Rough figures, taken from calculations and perturbed at random

LaAlO3 (space group R-3c), -1 state of interstitial Cl atoms, rhombohedral by approximate r2SCAN (remark: The lowest form's or the saddle's largest moves, in the smaller cell and then in HSE06, add up to over 0.8 Å, so HSE06's value is less sure) -> migration barrier (in all three dimensions) 1.14 eV
HfZrO4 (space group Pc), migration of interstitial gold, ordered ferroelectric, charge -1 by approximate r2SCAN (remark: In r2SCAN a form with the displaced host atom further from the guest, or the host further rearranged, lies up to 0.1 eV below the lowest compact form) -> migration energy (along [1 0 0]) 1.56 eV
zinc-blende ZnSe, S_i, q = 0 by approximate r2SCAN -> rate-limiting migration barrier (in all three dimensions) 0.17 eV
C, La on interstitial sites, q = +3, diamond-cubic by approximate r2SCAN (remark: In r2SCAN, with 2 unpaired electrons, a form that isn't compact lies up to 1.6 eV below the one that the barrier counts from) -> hopping barrier for long-range diffusion (in all three dimensions) 2.98 eV
polar orthorhombic HfO2, interstitial F atoms [-1] by approximate r2SCAN -> energy barrier for diffusion (excluding formation) (along [1 0 0]) 0.75 eV
SiO2, Pd in interstitial configuration [0], α-quartz by approximate r2SCAN -> migration barrier (along [0 0 1]) 0.04 eV